Surrogate-model predictions

Calculations on the (Sc_{Si} + O_{C}) complex in 4H-SiC with ML-estimated HSE yield a pairing energy for (O_{C}-Sc_{Si})⁰ from O_{C}¹⁺ + Sc_{Si}¹⁻ (energy released on pairing) of 2 eV.